ML-r2SCAN+rVV10 with HSE06 band edges predicts that W (110)/ZrO2 (001) (tetragonal zirconia structure) has an n-type Schottky barrier height of 1.4 eV.